Surrogate-model predictions

At the ML-HSE06 hybrid DFT level, a magnesium–phosphorus defect pair (MgB–PB) in c-BN (remark: shallow levels aren't counted) shows a (+1/-1) level relative to the valence band maximum of 4.88 eV.

According to surrogate HSE06 hybrid DFT, S on As's site next to interstitial N in zinc-blende GaAs (F-43m) (remark: shallow levels aren't counted) has a (+1/0) level relative to the valence band maximum of 0.06 eV.

According to ML-estimated HSE06 hybrid DFT, a germanium–oxygen defect pair (Ge_C–Oᵢ) in 4H-SiC (remark: shallow levels aren't counted) has a (+1/0) level relative to the valence band maximum of 0.78 eV.

At the ML-HSE06 hybrid DFT level, a platinum–nitrogen defect pair (Pt_C–Nᵢ) in C (Fd-3m, #227) (remark: shallow levels aren't counted) shows a (0/-1) level relative to the valence band maximum of 2.88 eV.

At the ML-predicted HSE06 hybrid DFT level, Al on Hf's site next to interstitial Be in monoclinic HfO2 (P21/c) (remark: shallow levels aren't counted) shows a (+2/+1) level relative to the valence band maximum of 0.16 eV.

According to surrogate HSE06 hybrid DFT, a carbon–sulfur defect pair (CLa–SO) in hexagonal La₂O₃ (P-3m1, #164) (remark: shallow levels aren't counted) has a (+5/+3) level relative to the valence band maximum of 1.75 eV.

According to estimated HSE06 hybrid DFT, a carbon–chromium defect pair (Cᵢ–Crᵢ) in Si (remark: shallow levels aren't counted) has a (+1/0) level relative to the valence band maximum of 0.25 eV.

At the estimated HSE06 hybrid DFT level, a germanium–nickel defect pair (GeZr–NiZr) in monoclinic ZrO₂ (remark: shallow levels aren't counted) shows a (0/-1) level relative to the valence band maximum of 1.66 eV.